According to ML-HSE06, the (10-11) surface of SrB2O6 (space group P-31m) (from the bulk band edges) has an ionisation energy of 7.71 eV. According to ML-HSE06, the (11-23) surface of delafossite cuprous chromite (from the bulk band edges) has an ionisation energy of 5.41 eV. At the ML-r2SCAN level, the (001) surface of V2P4O15 (space group P21) (from the bulk band edges) shows an ionisation energy of 9.24 eV. According to ML-r2SCAN, the (111) surface of WSc3O6 (space group Ia-3) (from the bulk band edges) has an ionisation energy of 4.18 eV. According to ML-HSE06, the (010) surface of tin disulfide (SnS2) (space group Ibam) (from the bulk band edges) has an ionisation energy of 7.22 eV. At the ML-r2SCAN level, the (013) surface of CuAgRb2F8 (space group Immm) (from the bulk band edges) shows an ionisation energy of 8.18 eV. At the ML-r2SCAN level, the (0001) surface of PrScTeO6 (space group P-31c) (from the bulk band edges) (remark: 4f levels left out) shows an ionisation energy of 6.07 eV. At the ML-r2SCAN level, the (10-1) surface of C2H10AlN (space group P21/c) (from the bulk band edges) shows an ionisation energy of 6.45 eV. According to ML-r2SCAN, the (100) surface of FeCuCa2O3S (space group P4/nmm) (from the bulk band edges) has an ionisation energy of 3.71 eV. According to ML-HSE06, the (10-10) surface of Ba2FeC6N6 (space group P-31m) (from the bulk band edges) has an ionisation energy of 6.66 eV. At the ML-HSE06 level, the (1-10) surface of In8Al4Sb3As9 (space group P1) (from the bulk band edges) shows an ionisation energy of 5.14 eV. According to ML-r2SCAN+rVV10, the (103) surface of ZnIn2SnP4 (space group I-42m) (from the bulk band edges) has an ionisation energy of 5.29 eV.